# Neural-network predictions for possibly hypothetical materials (not calculations)

With ML-r2SCAN, we obtain for V3HgAs3Ir3Pt in Pnma a plasma frequency of 1.90 eV.